# Machine-learning estimates (not first-principles results)

When monoclinic Ce3Ta2Cu3O10 (P21/m) is calculated with ML-r2SCAN meta-GGA, the mean atomic volume is 13 A^3/atom.
We ran ML-vdW-DF-cx on rhombohedral Ag3S4 (R-3m) and found that its mean atomic volume is 20 A^3/atom.
We ran ML-r2SCAN meta-GGA on hexagonal Sr3Mn2Zn2Ga2Pd2 (P-62m) and found that its mean atomic volume is 23 A^3/atom.
When La2CaAl2 (C2/m) is calculated with ML-r2SCAN meta-GGA, the mean atomic volume is 31 A^3/atom.
We ran ML-r²SCAN+U on tetragonal YAgTiO4 (P4/nmm) and found that its mean atomic volume is 13 A^3/atom.
When orthorhombic Ca7CoPd9O27 (Imma) is calculated with ML-r²SCAN+U, the mean atomic volume is 12 A^3/atom.
When monoclinic Cs6ZrNb2O6F12 (P21/m) is calculated with ML-r²SCAN+U, the mean atomic volume is 20 A^3/atom.
When Fr4Ho3AlTe8 (R-3m) is calculated with ML-r²SCAN+rVV10, the mean atomic volume is 39 A^3/atom.